CdZn5S6 [P31m] by ML-DD-RSH-CAM with spin-orbit coupling => estimated band gap E_g 3.7 eV
Tl3Ag6BiF14 [R3] by ML-HSE06 hybrid DFT => estimated band gap E_g 3.0 eV
CdYRbS3 [#186] by ML-DD-RSH-CAM => estimated band gap E_g 4.3 eV
Mn4Eu3Sr3O12 [#167] by ML-HSE06 hybrid DFT => estimated band gap E_g 0.0 eV
SrPbHf2B4O12 [#2] by ML-HSE06 hybrid DFT => estimated band gap E_g 5.8 eV
Ga3ScO6 [#33] by ML-HSE06 hybrid DFT => estimated band gap E_g 4.9 eV
CdHgAsCl [#51] by ML-HSE06 hybrid DFT => estimated band gap E_g 2.0 eV
AuMo8Se8 [#225] by ML-HSE06 hybrid DFT => estimated band gap E_g 0.0 eV